{"formula": "Li₂Ba₂P₆O₁₈·8H₂O", "sg": "P1̄, #2", "xc": "ML-r2SCAN+rVV10", "B0 [GPa]": 36.2}
{"formula": "MgCd₂Sb₂", "sg": "P4₂/nmc, #137", "xc": "ML-r2SCAN meta-GGA", "CBM effective mass [m_e]": 0.118}
{"formula": "RbSr₄SiS₄", "sg": "Ccce, #68", "case": "neutral V_{S} center, S-rich", "xc": "ML-r2SCAN meta-GGA", "formation energy E_f [eV]": 5.11}
{"formula": "Ta5Si3N", "sg": "P63/mcm", "case": "(0001) surface", "xc": "ML-DFT (PBEsol)", "work function Φ [eV]": 3.79}
{"formula": "Hf₄Tc₃Pd₈", "sg": "C2, #5", "xc": "ML-r2SCAN meta-GGA", "B0 [GPa]": 202}
{"formula": "PtMg", "sg": "Pnma", "case": "Mg and Pt on each other's sites, charge: 0", "xc": "ML-r2SCAN meta-GGA", "defect formation energy E_form of a closely spaced antisite pair [eV]": 2.05}
{"formula": "a-B₂O₃–Al₂O₃–WO₃ (42.5 mol% B₂O₃, 24.2 mol% Al₂O₃, 33.3 mol% WO₃)", "xc": "ML-r2SCAN+rVV10", "remark": "a learned potential made the glass", "ΔE_form [eV/atom]": -2.58}
{"formula": "SrZn₂Ge₂", "sg": "I4/mmm, #139", "case": "(1 1 2) face", "xc": "ML-DFT-LDA", "surface energy [J/m^2]": 0.77}
{"formula": "monolayer PtS2 on As(0001)", "xc": "ML-r2SCAN+rVV10", "unrelaxed interfacial cleavage energy [J/m^2]": 0.28}
{"formula": "CrNb₃O₆", "sg": "P2₁2₁2₁, #19", "xc": "ML-HSE06 hybrid DFT", "predicted bandgap energy [eV]": 0.97}
{"formula": "amorphous B₀.₅Tm₀.₅O₀.₉₁N₀.₃₉/GaN interface", "xc": "ML-r2SCAN with hybrid band edges", "remark": "a learned potential made the glass; this method failed a lab check; 4f levels left out", "electron injection barrier [eV]": 2.26}
{"formula": "LiInGe₂N₄", "sg": "Pc, #7", "xc": "ML-r2SCAN+rVV10", "shear modulus [GPa]": 82}
{"formula": "Y₂Ge₃O₉", "sg": "P6₃/m, #176", "xc": "ML-HSE06 hybrid DFT", "predicted bandgap energy [eV]": 5.61}
{"formula": "AgRhGe", "sg": "Ima2, #46", "xc": "ML-r2SCAN meta-GGA", "unscreened plasma frequency [eV]": 3.05}
{"formula": "Ce(IO₃)₃", "sg": "Pnma, #62", "xc": "ML-HSE06 hybrid DFT", "electronic contribution to the dielectric constant": 3.65}
{"formula": "Ni3Si on amorphous ZrO2", "xc": "ML-r2SCAN meta-GGA", "remark": "a learned potential made the glass", "work of separation with slabs frozen at the interface geometry [J/m^2]": 1.70}